Surrogate-model predictions for possibly hypothetical materials (not calculations).

Ca2Ga3Ge in Fmmm | ML-r2SCAN meta-GGA | least unscreened plasma energy over polarisations 2.3 eV
Ca1 Ga1 Pt1 in P4/nmm, tetragonal | ML-r2SCAN meta-GGA | least unscreened plasma energy over polarisations 3.4 eV
Ag2 Al1 Ga2 in C2/m, monoclinic | ML-r2SCAN meta-GGA | least unscreened plasma energy over polarisations 6.1 eV
GdY5Sc4Se8 in C2/m | ML-r2SCAN meta-GGA | least unscreened plasma energy over polarisations 3.2 eV
Mn2Zn4Ge5C2O3 in P21 | ML-r2SCAN meta-GGA | least unscreened plasma energy over polarisations 0.5 eV
Ni9SnSi2 in P4/mmm | ML-r2SCAN meta-GGA | least unscreened plasma energy over polarisations 1.8 eV
Al2 Ca1 Pt2 in I4/mmm, tetragonal | ML-r2SCAN meta-GGA | least unscreened plasma energy over polarisations 4.9 eV
Ca3 N6 Nb1 Y2 in P3m1, trigonal | ML-r2SCAN meta-GGA | least unscreened plasma energy over polarisations 1.4 eV